A fitted model's guesses for possibly hypothetical materials (not simulated directly):

We ran ML-r2SCAN+rVV10 on amorphous (SrO)₀.₈₄₄(Sc₂O₃)₀.₁₅₆ (remark: a learned potential made the glass) and found that its formation energy E_f is -3.2 eV per atom. When amorphous Al₀.₄₉Hf₀.₂₆Sc₀.₂₅O₁.₀₈₇N₀.₃₆₂ is calculated with ML-r2SCAN+rVV10 (remark: a learned potential made the glass), the formation energy E_f is -3.0 eV per atom.